| formula | symmetry | functional | remark | maximum zone-center phonon frequency (no LO-TO splitting) [1/cm] |
|---|---|---|---|---|
| Cu$_7$AgP$_4$ | No. 160 | ML-r2SCAN | without LO-TO splitting | 385 |